Read every value below as a machine-learned estimate of what the stated method would give, not as a calculation or measurement. Some random noise has been added.

The surrogate HSE06 functional places the neutral-pair binding energy for substitutional Cu on the Si site in the first coordination shell of a single Na atom replacing Ge in SiGe at 1.8 eV.
The surrogate HSE06 number for the binding energy (drop in energy from two distant neutral defects to one neutral pair) of the first-neighbour pair formed by W substituting for Ge and Be substituting for Ge in SiGe (F-43m) is 0.2 eV.
The entry for a defect pair in SiGe, ordered as zinc blende (the real alloy is random) with the Cu interstitial next to the N_Si substitutional defect records the surrogate HSE06 neutral-state binding energy as 0.9 eV.
The value we adopt for the surrogate HSE06 neutral-interstitial binding energy of an interstitial Ni atom attached to a monovacancy with three Ga substituted in its first shell in Ge is 2.89 eV.
Evaluating the interstitial-to-cluster binding energy for a vacancy decorated with two As on adjacent substitutional sites in silicon after capturing a single Pd interstitial (remark: all defects neutral) with surrogate HSE06 gives 2.94 eV.
In this work, the defect-pair binding energy for the Si vacancy next to the Mn_Ge substitutional defect in SiGe (F-43m) (remark: all defects neutral) at the surrogate HSE06 level is 1.8 eV.
In the case of the first-neighbour pair formed by Bi substituting for Si and the Al interstitial in SiGe, the pair binding energy (energy of the isolated neutral defects minus that of the neutral pair) from surrogate HSE06 is 0.35 eV.
The value we adopt for the surrogate HSE06 interstitial-to-cluster binding energy of a vacancy decorated with two Sb on adjacent substitutional sites in germanium after capturing one S atom in an interstitial position (remark: all defects neutral) is 2.08 eV.
This section concerns the vacancy-dopant cluster Sb3V in germanium after capturing N at an interstitial site, whose interstitial trapping energy (energy before capture minus energy after, neutral charge states throughout) in surrogate HSE06 is about 1.79 eV.
